Neural-network predictions for possibly hypothetical materials (not first-principles results)

compound; space group; case; functional; remark; result
β-Al1.25In0.25Ga0.5O3/β-Al1.25In0.5Ga0.25O3 heterojunction, (010) orientation, at the in-plane lattice constant of β-Al0.75Ga1.25O3; -; -; an ML model of a dielectric-dependent hybrid + spin-orbit coupling; this method failed a lab check; valence band offset (first layer relative to the second layer) -0.02 eV
Tb4Cd3PtS11; R-3; -; ML-optB86b-vdW; 4f levels left out; estimated bandgap energy 1.19 eV
RbCrP2SeS6; C2; -; ML-r²SCAN+rVV10; -; E_form -0.70 eV per atom
interface between V(110) and Ti-terminated Ti2AlN(0001) (211 MAX structure); -; -; ML-r²SCAN+rVV10; this method failed a lab check; work of separation W_sep 5.01 J m⁻²
In2Mo3O12; C2/c; (11-1) slab; ML-r2SCAN; -; surface formation energy 0.44 J m⁻²
Tl2HfW3O12; C2; -; ML-r2SCAN; -; electron effective mass m* 3.2 m_0
amorphous SrOxNy (O:N = 92:8); -; -; ML-r²SCAN+rVV10; a learned potential made the glass; ΔE_f -2.58 eV per atom
kröhnkite (Na2Cu(SO4)2·2H2O); -; substitutional Fe impurity at the S site; ML-r²SCAN with HSE06 band edges; further charges may be stable; (+/0) level relative to the valence band maximum 1.25 eV
YAl6Fe3TeSe13; Aea2; -; ML-HSE06; -; estimated bandgap energy 1.66 eV
CaAs; R32; -; ML-r2SCAN; -; bulk modulus B_0 47.9 GPa
Pt; Fm-3m; isolated Mg impurity; ML-r2SCAN; -; solution energy relative to the elemental solute -2.61 eV
interface between TiN(001) and KTaO3(110) (cubic perovskite structure); -; -; ML-r²SCAN+rVV10; this method failed a lab check; work of separation W_sep 0.94 J m⁻²
KCa(N3)3·H2O; P-1; H monovacancy; ML-r²SCAN with HSE06 band edges; further charges may be stable; acceptor ionization energy (0/−) 2.03 eV
RhPd4Pt4; I4/mmm; -; ML-r2SCAN; -; unscreened plasma frequency 6.27 eV
K2Be(H2P2O7)2·2H2O; P-1; Be-on-K antisite; ML-r²SCAN with HSE06 band edges; further charges may be stable; acceptor ionization energy (0/−) 5.94 eV
Ba2CaAs2; P21/c; -; ML-HSE06; -; estimated bandgap energy 2.02 eV
Mg2Be3Zn4P6; P-1; -; ML-r2SCAN; -; r2SCAN electronic dielectric constant 10.3
CaBi5Te7SeS; P-3m1; -; ML-optB86b-vdW; -; estimated bandgap energy 0.00 eV
Ba2RhAgN; P4/mmm; neutral N monovacancy, N-rich growth conditions; ML-r2SCAN; -; formation energy 2.83 eV
Ti2GeAl3; Pmmn; (001) slab; ML-r2SCAN; -; work function φ 4.26 eV
BaY2SnSe6; Pmn21; -; ML-DD-RSH-CAM with spin-orbit coupling; -; estimated bandgap energy 1.36 eV
Cu3VSe4(110) (P-43m)/AlN(11-20) (P63mc) interface; -; -; ML-r²SCAN+rVV10 with HSE06 band edges; -; valence band offset (film relative to the substrate) 1.64 eV
Ga2SiTe; I-42d; -; ML-r²SCAN+rVV10; -; estimated bandgap energy 1.07 eV
Ca2In2O5; P4mm; -; ML-r2SCAN; -; static dielectric constant κ 13.8
Ta6PtAl; Pm-3; (321) slab; ML-r2SCAN; -; surface formation energy 2.69 J m⁻²
Ni3Sn4/Cd2SeTe(001); -; -; ML-r²SCAN with HSE06 band edges; this method failed a lab check; barrier height Φ_Bn 0.09 eV
ordered Rb1.5Li0.5ZnF4; P-1; -; ML-r2SCAN; -; static dielectric constant κ 7.7
FrBaSbS4; P21/m; -; ML-r²SCAN and r²SCAN+rVV10; -; static dielectric constant κ 9.8
YSe; Fm-3m; (111) slab; ML-r²SCAN+rVV10; -; surface formation energy 1.13 J m⁻²
Ge11H13I3O8; P-1; -; ML-r²SCAN+rVV10; -; effective mass of holes 2.96 m_0
MoS2(0001) (P63/mmc)/Ta3N5(001) (Cmcm) interface; -; -; ML-r²SCAN+rVV10 with HSE06 band edges; -; valence band offset (film relative to the substrate) -0.56 eV
AgCd2GaS4(100) (Pmn21) covered by PrNbO4(110) (C2/c); -; -; ML-r²SCAN+rVV10; this method failed a lab check; work of separation W_sep 0.81 J m⁻²